Machine-learning estimates, not calculations

## 2H-WS2, complex of the Mg-on-W substitution and substitutional Na on the W site at nearest-neighbour separation
estimated HSE06 results
Fermi-level-dependent binding energy at the conduction band's bottom: -1.55 eV

## alpha-Al2O3 (R-3c), Li on Al's site next to Ta on Al's site
ML-estimated HSE06 results
remark: shallow levels aren't counted
position of the +2/+1 level above the VBM: 0.48 eV

## HfO2 (Pca21), Mo at a site normally held by Hf as a nearest neighbour of one Sr atom in place of a host Hf atom
ML-estimated HSE06 results
binding energy for Mo_Hf(+1) + Sr_Hf(-2) → Mo_Hf–Sr_Hf(-1): 0.6 eV

## monoclinic ZrO2, complex of a Ga_Zr substitution and a Sb atom occupying a Zr site
ML-HSE06 results
pair binding energy for a Fermi level at mid-gap: 0.42 eV

## 3C-SiC, N_C-K_i complex
estimated HSE06 results
neutral-state association energy: -0.16 eV

## AlN, mobile interstitial As [+1], wurtzite
ML-predicted HSE06 results
migration barrier: 1.15 eV

## bixbyite In2O3 (Ia-3), nearest-neighbour pair of a single Ni interstitial and Na occupying one In site
ML-HSE06 results
remark: shallow levels aren't counted
ε(+1/0) above the valence band maximum: 0.37 eV

## β-Ga2O3 (C2/m), nearest-neighbor pair of a Si atom occupying a Ga site and a Sc atom occupying a Ga site
ML-HSE06 results
binding energy (positive if they attract) (Sc_Ga(0) + Si_Ga(+1) → Sc_Ga–Si_Ga(+1)): 0.07 eV

## Hf0.5Zr0.5O2 in hafnia's polar orthorhombic form, with Hf and Zr in alternate (001) planes, Al on Hf's site next to Mg on Zr's site
ML-estimated HSE06 results
binding energy (positive if they attract) (between neutral defects): 1.33 eV

## beta-Si3N4, indium replacing a silicon atom paired with zirconium substituting for silicon
estimated HSE06 results
pair binding energy at total charge -2: -0.54 eV

## α-quartz SiO2, Li_i interstitial beside a Li_i interstitial
surrogate HSE06 results
remark: shallow levels aren't counted
ε(+2/0) − E_V: 4.97 eV

## wurtzite GaN, complex of the Ag-on-Ga substitution and the As_N substitutional defect at nearest-neighbour separation
surrogate HSE06 results
fixed-charge binding energy for Ag_Ga(+1) + As_N(+1) + 2 h⁺ → Ag_Ga–As_N(+4): 1.85 eV